A fitted model's guesses for materials that may not exist (not calculations)

Crystal & Method & Remark & Density [g/cm³] \\
\hline
a-In0.75Ge0.16Sn0.09O1.63 & ML-r2SCAN+rVV10 & a learned potential made the glass & 6.50 \\
a-Ta0.51Nb0.28Sr0.21O2.19 & ML-r2SCAN+rVV10 & a learned potential made the glass & 6.18 \\
Fe0.44B0.38Co0.12Zr0.06 metallic glass & ML-r2SCAN & a learned potential made the glass & 7.03 \\
a-Al0.85Si0.11P0.04Ox & ML-r2SCAN+rVV10 & a learned potential made the glass & 3.04 \\